Neural-network predictions for materials that may not exist (not first-principles results).

Calculations on the (102) surface of Be8Hg16Cd7ZnS32 [I-42m] with ML-DFT (r2SCAN) yield a surface energy of 0.39 J/m².